According to ML-r2SCAN and r2SCAN+rVV10, LiInGeSe4 (I-4) has a static εr of 9.0.
At the ML-r2SCAN+U and HSE06 level, Zr2Ti3Fe5Cl30 (C2221) shows a static εr of 6.7.